Surrogate-model predictions (not simulated directly):

Calculations on Re in Ni at 550 K with ML-r²SCAN yield a Gibbs energy of GB segregation of -0.15 eV. Calculations on La5FS8 (I-4) with ML-r²SCAN yield a hole effective mass m_p* of 1.70 m_0.